Calculated results with some random noise added

At the approximate r²SCAN level, V_O-mediated C_O diffusion in polar orthorhombic HfO2 (-2 charge state) shows a barrier to migration in the [0 0 1] direction of 2.3 eV.

According to approximate r²SCAN, V_Al-mediated Si_Al diffusion in corundum Al2O3 (-2 charge state) has a migration energy for two-dimensional diffusion in the (0 0 1) plane of 2.31 eV.

According to approximate r²SCAN, diffusion of interstitial cobalt in wurtzite GaN (+1 charge state, unpaired electrons: 2) has a migration energy for two-dimensional diffusion in the (0 0 1) plane of 1.56 eV.

At the approximate r²SCAN level, diffusion of interstitial nickel in zincblende CdTe (neutral) (remark: The lowest form's or the saddle's largest moves, in the smaller cell and then in HSE06, add up to over 0.8 Å, so HSE06's value is less sure) shows an E_mig for 3D diffusion of 0.2 eV.